Predictions of a model fitted to DFT for real and hypothetical materials (not simulated directly):

[ML-DFT-r2SCAN] hexagonal CrInNi3 (space group P6_3/mmc, no. 194): Poisson ratio (ν) = 0.33